Machine-learning estimates for materials that may not exist.

crystal  functional  remark  n-type SBH [eV]
Ni3Sn4(100)/Sr2B2O5(001)  ML-r2SCAN+rVV10 with HSE06 band edges  this method failed a lab check  2.19
Ag(100)/PbCl2(100)  ML-r2SCAN+rVV10 with HSE06 band edges  this method failed a lab check  1.11
Fm-3m TiN(100) on P2/c ScNbO4(11-1)  ML-r2SCAN+rVV10 with HSE06 band edges  this method failed a lab check  0.70
Hf2Si(101)/Ba2PCl(10-14)  ML-r2SCAN+rVV10 with HSE06 band edges  this method failed a lab check  0.18
I4/mmm SrGa4(112) on F-43m CdSe(100)  ML-r2SCAN+rVV10 with HSE06 band edges  this method failed a lab check  0.00
Pm-3m ZrRh3(111) on Pbca ZnSb(001)  ML-r2SCAN+rVV10 with HSE06 band edges  this method failed a lab check  0.51
NbTe2(20-1)/Si2N2O(110)  ML-r2SCAN+rVV10 with HSE06 band edges  this method failed a lab check  4.69
YMg(110)/BaSrTi2O6(100) [perovskite (110)]  ML-r2SCAN+rVV10 with HSE06 band edges  this method failed a lab check  0.03
Ti2AlN(0001)/Sr2Ta2O7(010)  ML-r2SCAN+rVV10 with HSE06 band edges  this method failed a lab check  -0.09
P42/nmc Nb4O5(100) on P63mc CdS(11-20)  ML-r2SCAN+rVV10 with HSE06 band edges  this method failed a lab check  0.00
Ta2GaC(0001)/SiO2(001) (P4_12_12)  ML-r2SCAN+rVV10 with HSE06 band edges  this method failed a lab check  2.90
TiSi2(111) (Fddd)/cubic PbTiO3(100)  ML-r2SCAN+rVV10 with HSE06 band edges  this method failed a lab check  0.31
SrAg5(0001)/GaPO4(0001)  ML-r2SCAN+rVV10 with HSE06 band edges  this method failed a lab check  2.04
TaTe2(20-1)/Gd2Sn2O7(110)  ML-r2SCAN+rVV10 with HSE06 band edges  this method failed a lab check; 4f levels left out  2.38
Nb2Se3(10-1)/ZrO2(001) (Pbca)  ML-r2SCAN+rVV10 with HSE06 band edges  this method failed a lab check  1.57
Nb2B3(010)/BiScO3(010)  ML-r2SCAN+rVV10 with HSE06 band edges  this method failed a lab check  0.84
Ti3Al(0001)/cubic C(111)  ML-r2SCAN+rVV10 with HSE06 band edges  this method failed a lab check  4.19
PdHg(111)/PbSe(100)  ML-r2SCAN+rVV10 with HSE06 band edges  this method failed a lab check  -0.13
Pm-3m YMg(100) on Fm-3m PbS(100)  ML-r2SCAN+rVV10 with HSE06 band edges  this method failed a lab check  0.11
HfRu(100)/NaLuS2(0001)  ML-r2SCAN+rVV10 with HSE06 band edges  this method failed a lab check  0.75
I41md TaP(001) on P42/nmc ZrO2(001), fit 2  ML-r2SCAN+rVV10 with HSE06 band edges  this method failed a lab check  1.08
Pnma PtGe(001) on F-43m BAs(110)  ML-r2SCAN+rVV10 with HSE06 band edges  this method failed a lab check  1.51
P63/mmc Hf3Al3C5(0001) on P42/mnm CoF2(110)  ML-r2SCAN+rVV10 with HSE06 band edges  this method failed a lab check  2.32
NbP(001)/GaBiO3(001) (Pnma)  ML-r2SCAN+rVV10 with HSE06 band edges  this method failed a lab check  1.26
Ni2Si(001)/Sc2Ir2O7(110) (Fd-3m)  ML-r2SCAN+rVV10 with HSE06 band edges  this method failed a lab check  0.72
TaP(001)/Ba5Ta4O15(0001)  ML-r2SCAN+rVV10 with HSE06 band edges  this method failed a lab check  0.34
Ni2Ge(001)/BaO(100), coincidence cell 2  ML-r2SCAN+rVV10 with HSE06 band edges  this method failed a lab check  0.79
Ta2Ni(110)/hexagonal MoS2(0001)  ML-r2SCAN+rVV10 with HSE06 band edges  this method failed a lab check  0.61
cubic La(111)/Rb2O(111)  ML-r2SCAN+rVV10 with HSE06 band edges  this method failed a lab check  1.62
P4/mmm FePt(001) on P-3m1 Ba3MgNb2O9(11-20)  ML-r2SCAN+rVV10 with HSE06 band edges  this method failed a lab check  0.34
PtSi(101)/Ba2In2O5(100)  ML-r2SCAN+rVV10 with HSE06 band edges  this method failed a lab check  0.84
LaCu2(10-11)/AlN(11-20)  ML-r2SCAN+rVV10 with HSE06 band edges  this method failed a lab check  2.73